GeAs₄S₈ (F-43m) by ML-r2SCAN and r2SCAN+rVV10 => static relative permittivity 30.5
KₓAg₁₋ₓTaO₃ (x = 0.5)/LaAlₓSc₁₋ₓO₃ (x = 0.25) heterostructure, pseudomorphic on LaScO₃(001) by an ML model of a dielectric-dependent hybrid with spin–orbit coupling (remark: this method failed a lab check) => CBO (LaAl₀.₂₅Sc₀.₇₅O₃ relative to K₀.₅Ag₀.₅TaO₃) 2.48 eV
amorphous Si51La30Ti19 oxide by ML-r2SCAN+rVV10 (remark: a learned potential made the glass) => energy of formation -3.30 eV atom⁻¹
MgSnP₂(110) slab (I-42d), from the bulk band edges by ML-r2SCAN meta-GGA => valence band maximum below the vacuum level 5.61 eV